Estimated by a model fitted to DFT

At the ML-HSE06 level, a pair made of a silicon substitutional on tin and a magnesium substitutional on tin in cassiterite (SnO₂) (remark: shallow levels aren't counted) shows a trap level Et − Ev (+/0) of 0.64 eV. At the surrogate HSE06 level, a pair made of a sulfur substitutional on oxygen and an oxygen antisite on the nitrogen site in sinoite (Si₂N₂O) shows a pairing energy for EF at midgap (isolated defects minus complex) of 0.24 eV. At the ML-predicted HSE06 level, a pair made of an interstitial hydrogen atom and a nickel substitutional on zirconium in m-ZrO₂ (remark: shallow levels aren't counted) shows a trap depth Ec − Et (-/3-) of 0.65 eV. According to estimated r2SCAN, Vac(Si)-mediated Zr(Si) diffusion in C54 TiSi₂ has a migration barrier of 1.73 eV. According to ML-estimated HSE06, a pair made of a tantalum substitutional on aluminum and an indium substitutional on aluminum in wurtzite AlN [P6₃mc] has a pairing energy for (In(Al)–Ta(Al)) (q = -2) formed from In(Al) (q = 0) + Ta(Al) (q = -2) (isolated defects minus complex) of 0.33 eV. At the estimated HSE06 level, S on N's site next to interstitial Cr in wurtzite GaN [P63mc] shows a pairing energy for EF at the VBM (isolated defects minus complex) of -1.78 eV. At the surrogate HSE06 level, a pair made of a phosphorus substitutional on silicon and a silver substitutional on silicon in beta-Si₃N₄ (remark: shallow levels aren't counted) shows a trap level Et − Ev (0/-) of 1.65 eV. According to surrogate HSE06, a pair made of nitrogen at a substitutional site and chlorine at a substitutional site in cubic diamond (C) (remark: shallow levels aren't counted) has a trap level Et − Ev (+/0) of 3.12 eV. According to estimated HSE06, interstitial Cu next to interstitial Ni in wurtzite ZnO [P63mc] (remark: shallow levels aren't counted) has a trap level Et − Ev (2+/+) of 1.72 eV. At the ML-estimated r2SCAN level, Vac(Mg)-mediated Fe(Mg) diffusion in rock-salt MgO (q = -1) shows a migration barrier of 2.15 eV. At the ML-HSE06 level, Cu on Hf's site next to Zr on Hf's site in monoclinic HfO2 [P21/c] (remark: shallow levels aren't counted) shows a trap level Et − Ev (+/0) of 0.52 eV. At the surrogate HSE06 level, Pt on Si's site next to interstitial Ni in diamond cubic Si [Fd-3m] (remark: shallow levels aren't counted) shows a trap level Et − Ev (0/-) of 0.82 eV. At the surrogate HSE06 level, a pair made of a germanium substitutional on aluminum and a silver substitutional on lanthanum in rhombohedral LaAlO₃ shows a pairing energy for (Ag(La)–Ge(Al)) (q = +2) formed from Ag(La) (q = +1) + Ge(Al) (q = +1) (isolated defects minus complex) of -0.01 eV. At the ML-predicted HSE06 level, a pair made of a lanthanum substitutional on zinc and a germanium substitutional on zinc in zinc-blende ZnS (remark: shallow levels aren't counted) shows a trap level Et − Ev (3+/+) of 1.29 eV. At the estimated r2SCAN level, Vac(Ni)-mediated Cl(Ni) diffusion in orthorhombic NiSi shows a migration barrier of 2.25 eV. At the estimated HSE06 level, a pair made of an interstitial chromium atom and a gallium antisite on the zinc site in monoclinic InGaZnO₄ [P2/m] (long-range-ordered alloy) (remark: shallow levels aren't counted) shows a trap level Et − Ev (4+/3+) of 0.61 eV. At the surrogate HSE06 level, C on P's site next to La on Ga's site in zinc-blende GaP [F-43m] shows a pairing energy for neutral defects (isolated defects minus complex) of 0.43 eV. According to estimated HSE06, a pair made of an interstitial lithium atom and an yttrium substitutional on silicon in α-quartz SiO₂ [P3₂21] has a pairing energy for (Y(Si)–Liᵢ) (q = +1) formed from Y(Si) (q = 0) + Liᵢ (q = +1) (isolated defects minus complex) of 0.72 eV. According to ML-r2SCAN, Feᵢ diffusion in zinc-blende GaAs (q = 0) has a migration barrier of 0.54 eV. At the ML-estimated HSE06 level, a pair made of an interstitial nitrogen atom and an interstitial iron atom in alpha-quartz GeO₂ (remark: shallow levels aren't counted) shows a trap level Et − Ev (+/0) of 3.28 eV. At the ML-HSE06 level, a pair made of a hafnium self-interstitial and a magnesium substitutional on zirconium in monoclinic HfZrO₄ [Pc] (long-range-ordered alloy) shows a pairing energy for neutral defects (isolated defects minus complex) of 8.27 eV. At the ML-r2SCAN level, Pdᵢ diffusion in bulk 2H-WS₂ (q = +2) shows a migration barrier of 1.1 eV. At the surrogate HSE06 level, a pair made of an indium substitutional on aluminum and a fluorine substitutional on oxygen in corundum (Al₂O₃) shows a pairing energy for EF at midgap (isolated defects minus complex) of 0.14 eV. At the ML-HSE06 level, a pair made of a germanium substitutional on hafnium and a boron substitutional on silicon in tetragonal HfSiO₄ [I4₁/amd] shows a pairing energy for (B(Si)–Ge(Hf)) (q = 0) formed from B(Si) (q = 0) + Ge(Hf) (q = 0) (isolated defects minus complex) of 0.37 eV.